LaYCr2Si2C (P2/c, monoclinic) | ML-r²SCAN | estimated electronic band gap 0.00 eV
zinc cyanamide (I-42d, tetragonal), substitutional Sc on the Zn site | ML-r2SCAN with HSE06 band edges (remark: further charges may be stable) | (+1/0) CTL above the VBM 3.51 eV